Learned estimates of DFT results for known or invented materials (not first-principles results).

ML-DFT (r2SCAN) gives SrLaMnN₄ in P2₁/m a predicted band-gap energy of 1.43 eV.
ML-r2SCAN+rVV10 gives CuCdGaS₃ in P2 a G of 27.2 GPa.